an Al₀.₇Ta₀.₃O₁.₈/4H-SiC gate stack was studied in ML-r2SCAN with hybrid band edges (remark: a learned potential made the glass; this method failed a lab check), where its conduction band offset (CBO, Al₀.₇Ta₀.₃O₁.₈ relative to 4H-SiC) equals 0.77 eV.

Within ML-r²SCAN, amorphous germanium-silicon-selenium (19 at.% Ge, 22 at.% Si and 59 at.% Se) (remark: a learned potential made the glass) is found to have a dielectric constant κ (static) of 9.6.

Within ML-r2SCAN+rVV10 with HSE06 band edges, the Sb (0001)/Zr-terminated CaZrO₃ (010) interface is found to have a φBn of 3.02 eV.

Within ML-r²SCAN, the (001) surface of Gd3GaO6 (P-1) is found to have an IP of 5.52 eV.